Neural-network predictions for known or invented materials (not first-principles results).

With ML-DFT (r2SCAN), we obtain for Ca2Gd2Fe17O5 [P2/m] a universal anisotropy index of 0.137. With ML-DFT (r2SCAN), we obtain for SrMg5Ge2 [Immm, orthorhombic] an interband ε2 (2 eV) of 25.3. With ML-r2SCAN shifted to the HSE06 gap, we obtain for Tb(CH3ON)2(HCO2)3 [C2, monoclinic] (remark: 4f levels left out) an estimated onset above band gap of 0.098 eV. With ML-r2SCAN+rVV10 with HSE06 band edges, we obtain for a S(i) center in SiS2 [P-3m1, trigonal] (at the defect's most favorable μ limit) (remark: further charges may be stable) a formation energy with Fermi level at valence band top (charge +2) of 0.49 eV.